Predictions of a model fitted to DFT

ML-DFT-r2SCAN run on In₇La₃Te₄ (P312, trigonal) finished: interband ε_2 at 1 eV = 33
ML-DFT-r2SCAN run on Ir₂Nb₂Sr (I4/mmm, tetragonal) finished: interband ε_2 at 1 eV = 23
ML-DFT-r2SCAN run on Rh₄SbZn₃ (I4/mmm, tetragonal) finished: interband ε_2 at 1 eV = 21
ML-DFT-r2SCAN run on Sc3Ru4In (R-3m) finished: interband ε_2 at 1 eV = 34
ML-DFT-r2SCAN run on Ca3Zn2 (P42/mnm) finished: interband ε_2 at 1 eV = 39
ML-DFT-r2SCAN run on Eu₂Sn (Pnma, orthorhombic) finished: interband ε_2 at 1 eV = 14
ML-DFT-r2SCAN run on CaLa2CeP2Pd4 (I4/mmm) finished: interband ε_2 at 1 eV = 18
ML-DFT-r2SCAN run on AgMgZn (Cmcm, orthorhombic) finished: interband ε_2 at 1 eV = 28
ML-DFT-r2SCAN run on Zr6SnSi2 (P-62m) finished: interband ε_2 at 1 eV = 32
ML-DFT-r2SCAN run on Mg4Fe5Zn (P4/mmm) finished: interband ε_2 at 1 eV = 31
ML-DFT-r2SCAN run on AlMg₃Te₄ (I4̄2m, tetragonal) finished: interband ε_2 at 1 eV = 0.8
ML-DFT-r2SCAN run on YPt8Rh2 (P4/mmm) finished: interband ε_2 at 1 eV = 60
ML-DFT-r2SCAN run on Ca₂Cu₇Ga₁₅Y₅ (P6₄22, hexagonal) finished: interband ε_2 at 1 eV = 39
ML-DFT-r2SCAN run on Ge₂Ir₄La (P4₂/mnm, tetragonal) finished: interband ε_2 at 1 eV = 22
ML-DFT-r2SCAN run on BCaRu (P6̄m2, hexagonal) finished: interband ε_2 at 1 eV = 9
ML-DFT-r2SCAN run on Fe₁₁Sn₅ (Pm3̄m, cubic) finished: interband ε_2 at 1 eV = 23